At the ML-HSE06 hybrid DFT level, In4Na16GeS12 in I23 shows an ε(0) of 10.8.
At the ML-r2SCAN0 level, Zr7TiTe4O24 in P21/c shows an ε(0) of 22.0.
According to ML-HSE06 hybrid DFT, NbSb2AsO10 in P-1 has an ε(0) of 16.3.
According to ML-r2SCAN meta-GGA, Th(CN2)2 in R-3 has an ε(0) of 10.1.
At the ML-r2SCAN and r2SCAN+rVV10 level, YSc2AlGa2Te9 in C2/m shows an ε(0) of 14.4.
At the ML-r2SCAN meta-GGA level, δ-AlO2H in Pmn2_1 shows an ε(0) of 9.2.
According to ML-r2SCANh, C34H35N3O2 in P1 has an ε(0) of 3.65.
According to ML-r2SCAN+U, with HSE06's ε∞, GdMnO3 in Pnma has an ε(0) of 18.3.